Learned estimates of DFT results for real and hypothetical materials:

| Formula | Method | Remark | Result |
|---|---|---|---|
| β-AlIn0.5Ga0.5O3/β-(Al0.25Ga0.75)2O3 heterojunction, strained to β-Al0.75Ga1.25O3 (001) | an ML model of a dielectric-dependent hybrid with spin–orbit coupling | this method failed a lab check | barrier height for holes going from β-AlIn0.5Ga0.5O3 to β-Al0.5Ga1.5O3 0.12 eV |
| CaTiO3/Sr0.5Pb0.5ZrO3 heterojunction, strained to Ba0.5Sr0.5HfO3 (001) | an ML model of a dielectric-dependent hybrid with spin–orbit coupling | this method failed a lab check | barrier height for holes going from CaTiO3 to Sr0.5Pb0.5ZrO3 -0.55 eV |
| Ba0.5Ca0.5Sn0.75Ti0.25O3/Ba0.5Pb0.5SnO3 heterojunction, strained to BiAl0.5Y0.5O3 (001) | an ML model of a dielectric-dependent hybrid with spin–orbit coupling | this method failed a lab check | barrier height for holes going from Ba0.5Ca0.5Sn0.75Ti0.25O3 to Ba0.5Pb0.5SnO3 -0.67 eV |
| β-In0.5Ga1.5O3/β-Al1.25In0.5Ga0.25O3 on β-AlIn0.25Ga0.75O3(010) | an ML model of a dielectric-dependent hybrid with spin–orbit coupling | this method failed a lab check | barrier height for holes going from β-In0.5Ga1.5O3 to β-Al1.25In0.5Ga0.25O3 0.20 eV |